Properties predicted by machine learning for materials that may not exist (not simulated directly).

amorphous La-Hf-Si-O (cation ratio La:Hf:Si = 41:36:23) was studied in ML-r²SCAN+rVV10 (remark: a learned potential made the glass), where its density equals 6.5 g/cm³.
amorphous Ga76Si24 oxynitride with 44% N was studied in ML-r²SCAN+rVV10 (remark: a learned potential made the glass), where its density equals 4.6 g/cm³.
Within ML-r²SCAN+rVV10, amorphous niobium-tellurium-sulfur (23 at.% Nb, 61 at.% Te and 16 at.% S) (remark: a learned potential made the glass) is found to have a density of 5.2 g/cm³.
amorphous W76B12Zr12 was studied in ML-r2SCAN (remark: a learned potential made the glass), where its density equals 15.7 g/cm³.
amorphous gallium-antimony-selenium (44 at.% Ga, 16 at.% Sb and 40 at.% Se) was studied in ML-r²SCAN+rVV10 (remark: a learned potential made the glass), where its density equals 5.2 g/cm³.
amorphous Al25.2Si15.4O41N18.4 was studied in ML-r²SCAN+rVV10 (remark: a learned potential made the glass), where its density equals 3.0 g/cm³.
Within ML-r²SCAN+rVV10, amorphous Sc22.6Hf19.3O29.7N28.5 (remark: a learned potential made the glass) is found to have a density of 6.9 g/cm³.
Within ML-r2SCAN, amorphous cobalt-boron-phosphorus (81 at.% Co, 12 at.% B and 7 at.% P) (remark: a learned potential made the glass) is found to have a density of 8.3 g/cm³.
Within ML-r²SCAN+rVV10, amorphous Al-Si-Hf-La-O (cation ratio Al:Si:Hf:La = 72:18:6:4) (remark: a learned potential made the glass) is found to have a density of 3.6 g/cm³.
amorphous iron-titanium-aluminum-silicon (72 at.% Fe, 16 at.% Ti, 8 at.% Al and 4 at.% Si) was studied in ML-r2SCAN (remark: a learned potential made the glass), where its density equals 6.6 g/cm³.
amorphous Al30.8Si8.9Y2.5O38.2N19.7 was studied in ML-r²SCAN+rVV10 (remark: a learned potential made the glass), where its density equals 3.2 g/cm³.
Within ML-r²SCAN+rVV10, amorphous Zr45Hf34Al11Si10 oxynitride with 23% N (remark: a learned potential made the glass) is found to have a density of 6.6 g/cm³.